Na2Cd6Ga3AgSe12 [Pmn21] | ML-DFT (r2SCAN) (remark: without LO-TO splitting) | highest optical phonon frequency at Γ: 262 1/cm
Er2TeSe2 [Immm] | ML-r2SCAN+rVV10 (remark: without LO-TO splitting) | highest optical phonon frequency at Γ: 192 1/cm
C4H20FO4P [I41/a] | ML-DFT (r2SCAN) (remark: without LO-TO splitting) | highest optical phonon frequency at Γ: 3443 1/cm
Zr4Ga5Pd4Pt8Au [Fm-3] | ML-DFT (r2SCAN) (remark: without LO-TO splitting) | highest optical phonon frequency at Γ: 236 1/cm
CuMgCoO3 [P21/c] | ML-r2SCAN+U (remark: without LO-TO splitting) | highest optical phonon frequency at Γ: 660 1/cm
Ti5HgB8 [Pmmm] | ML-DFT (r2SCAN) (remark: without LO-TO splitting) | highest optical phonon frequency at Γ: 881 1/cm
YbNi2Si2 [I4/mmm] | ML-DFT (r2SCAN) (remark: without LO-TO splitting) | highest optical phonon frequency at Γ: 395 1/cm
TeB3O5(OH) [Pna21] | ML-DFT (r2SCAN) (remark: without LO-TO splitting) | highest optical phonon frequency at Γ: 3314 1/cm
ScPt5Al [P4/mmm] | ML-DFT (r2SCAN) (remark: without LO-TO splitting) | highest optical phonon frequency at Γ: 321 1/cm
Sr6Mg5Cd10Sb6As8 [Cmc21] | ML-HSEsol (remark: without LO-TO splitting) | highest optical phonon frequency at Γ: 269 1/cm
RbKPb2F6 [Amm2] | ML-DFT (r2SCAN) (remark: without LO-TO splitting) | highest optical phonon frequency at Γ: 362 1/cm
Sc5Ti4Nb15Sb6At2 [P-4m2] | ML-r2SCAN+rVV10 (remark: without LO-TO splitting) | highest optical phonon frequency at Γ: 290 1/cm
Sc5CuSn3 [P-1] | ML-DFT (r2SCAN) (remark: without LO-TO splitting) | highest optical phonon frequency at Γ: 252 1/cm
Li2Ti12S25 [P1] | ML-hybrid DFT (HSE06) (remark: without LO-TO splitting) | highest optical phonon frequency at Γ: 453 1/cm
ScCu2O2(AsO4) [Pnma] | ML-DFT (r2SCAN) (remark: without LO-TO splitting) | highest optical phonon frequency at Γ: 883 1/cm
GdHfO2N [Fdd2] | ML-hybrid DFT (HSE06) (remark: without LO-TO splitting) | highest optical phonon frequency at Γ: 770 1/cm